Machine-learning estimates, not calculations

According to ML-r²SCAN+rVV10, Im-3m Mo(110) on Fm-3m VN(100) has a work of separation W$_{sep}$ of 3.08 J/m^2.

At the ML-r²SCAN+rVV10 level, P4/mmm CoPt(001) on top of R$\bar{3}$m NiBr$_2$(0001) (remark: this method failed a lab check: work of separation) shows a work of separation W$_{sep}$ of 0.45 J/m^2.

According to ML-r²SCAN+rVV10, Pm$\bar{3}$m Po(100) on top of Fm$\bar{3}$m RbI(100) (remark: this method failed a lab check: work of separation) has a work of separation W$_{sep}$ of 0.31 J/m^2.

According to ML-r²SCAN+rVV10, a Na(110)/Hf-terminated SrHfO$_3$(101) (orthorhombic perovskite type) stack (remark: this method failed a lab check: a work of adhesion's change between two substrates) has a work of separation W$_{sep}$ of 0.8 J/m^2.

At the ML-r²SCAN+rVV10 level, P4/mmm MnAl(001) on Fm-3m Co(111) shows a work of separation W$_{sep}$ of 4.53 J/m^2.

According to ML-r²SCAN+rVV10, P6/mmm ZrB$_2$(10$\bar{1}$1) on top of P6$_3$/mmc WSe$_2$(0001) (remark: this method failed a lab check: work of separation) has a work of separation W$_{sep}$ of 0.81 J/m^2.

According to ML-r²SCAN+rVV10, Pnma FeB(210) on top of P$\bar{6}$m2 WC(10$\bar{1}$0) has a work of separation W$_{sep}$ of 4.03 J/m^2.

According to ML-r²SCAN+rVV10, Fm$\bar{3}$m Pd(100) on top of Pm$\bar{3}$m Ni$_3$Si(110) has a work of separation W$_{sep}$ of 4.19 J/m^2.

According to ML-r²SCAN+rVV10, I4/mmm SrGa$_4$(101) on top of R$\bar{3}$m SnSb$_2$Te$_4$(0001) (remark: this method failed a lab check: work of separation) has a work of separation W$_{sep}$ of 0.81 J/m^2.

At the ML-r²SCAN+rVV10 level, R3m NiS(02$\bar{2}$1) on top of Pm$\bar{3}$n V$_3$Sb(110) shows a work of separation W$_{sep}$ of 4.68 J/m^2.

At the ML-r²SCAN+rVV10 level, Pnma CaTiO3(010) on P-4m2 Ga2AsP(112) [zincblende (110)] shows a work of separation W$_{sep}$ of 0.54 J/m^2.

According to ML-r²SCAN+rVV10, Pnma SrRuO$_3$(010) on top of Pm$\bar{3}$m TbMg(110) has a work of separation W$_{sep}$ of 4.71 J/m^2.

At the ML-r²SCAN+rVV10 level, Fm$\bar{3}$m Rb$_2$TeCl$_6$(100) on top of Pnma SrY$_2$O$_4$(001) shows a work of separation W$_{sep}$ of 0.42 J/m^2.

At the ML-r²SCAN+rVV10 level, P63/mmc Sm(0001) on P6/mmm LaCu2(10-10) shows a work of separation W$_{sep}$ of 2.55 J/m^2.

At the ML-r²SCAN+rVV10 level, Fm$\bar{3}$m LaH$_2$(111) on top of I4/mmm Sr$_2$TiO$_4$(110) (remark: this method failed a lab check: work of separation) shows a work of separation W$_{sep}$ of 1.26 J/m^2.

According to ML-r²SCAN+rVV10, I4/mcm Ir$_3$Si(101) on top of Fm$\bar{3}$m ZrB$_{12}$(111) has a work of separation W$_{sep}$ of 5.34 J/m^2.